SbOF (space group Pnma), Sb-site Ge; ML-r²SCAN+rVV10 with HSE06 band edges (remark: further charges may be stable); (1-/0) acceptor level above the valence band 1.2 eV
La₂CaZrO₆ (space group Pm); ML-HSE06; εs 31
BaLa2O4 (space group P2/m), (110) surface; ML-r2SCAN; specific surface energy 0.7 J/m²
Rb₃UPu₂Te₆ (space group Pca2₁); ML-r²SCAN+rVV10; E_form -1.4 eV per atom
Fe (110)/Mo₂B (101); ML-r²SCAN+rVV10 (remark: this method failed a lab check); ideal work of separation 4.8 J/m²
Y₆Zr₉Fe₂₄Cu₁₆Ge₅ (space group R3m); ML-r2SCAN; intrinsic resistivity at 300 K 98 micro-ohm cm
amorphous Zr₀.₈Nb₀.₂O₂.₁ on a ML MoS₂ substrate; ML-r²SCAN with hybrid band edges (remark: a learned potential made the glass; this method failed a lab check); conduction band offset (Zr₀.₈Nb₀.₂O₂.₁ relative to MoS₂) 1.3 eV
C₁₀H₄O₄S₄ (space group P4̄2m); ML-r²SCAN+rVV10; E_form -0.1 eV per atom
TmRhCu (space group Cmcm); ML-r2SCAN (remark: 4f levels left out); predicted energy band gap 0.0 eV
ZrIrF (space group F4̄3m), F-site S; ML-HSE06 (remark: further charges may be stable); (0/1+) donor level above the valence band 0.6 eV
Pd (111)/Al-terminated LiAlO₂ (101); ML-r²SCAN+rVV10 (remark: this method failed a lab check); ideal work of separation 1.5 J/m²
KLaCu₂Sb₂S₆ (space group Pmn2₁), (001) face, from the bulk band edges; ML-HSE06; VBM depth below vacuum 5.2 eV
BeAlZnGaP2S2 (space group Pmm2); ML-r²SCAN+rVV10; isotope-pure κph at T = 300 K, averaged over directions (BTE, r2SCAN) 25 W/(m K)
glassy AlSiTaOx (Al:Si:Ta = 68:27:5); ML-r²SCAN+rVV10 (remark: a learned potential made the glass); formation energy per atom (E_form) -3.1 eV per atom
Fm-3m CdF2(110) on P63mc ZnO(10-10); ML-r²SCAN+rVV10 (remark: this method failed a lab check); ideal work of separation 1.3 J/m²
Al/N-terminated diamond (111) interface; ML-r2SCAN; interfacial energy σ 3.5 J/m²
InAs0.25P0.75/AlAs0.8125Sb0.1875 on InAs(001); ML-HSE06 + SOC (remark: this method failed a lab check); electron barrier from InAs₀.₂₅P₀.₇₅ into AlAs₀.₈₁₂₅Sb₀.₁₈₇₅ 0.5 eV
Ta₄FeCu (space group P4/mcc); ML-r2SCAN; plasma frequency 2.6 eV
Ag₂InAlTe₄ (space group I4̄), Te vacancy; ML-DD-RSH-CAM (remark: further charges may be stable); (1-/0) acceptor level above the valence band 1.2 eV
MgMnTiS₄ (space group Imma), neutral S vacancy, S-rich limit; ML-r²SCAN+rVV10; E_form 2.3 eV
Se (101̄0) deposited on Ba₂CaWO₆ (112); ML-r²SCAN+rVV10 with HSE06 band edges; hole barrier from Se into Ba₂CaWO₆ 2.1 eV
ML BiOBr supported on PtTe; ML-r²SCAN+rVV10; ideal work of separation (unrelaxed) 0.2 J/m²
Cs₂CdBr₄ (space group Pnma); ML-r2SCAN; electronic part of the relative permittivity at the r²SCAN level 2.9
La₂Co₄AlAs (space group Pca2₁); ML-r2SCAN; bulk elastic modulus 81 GPa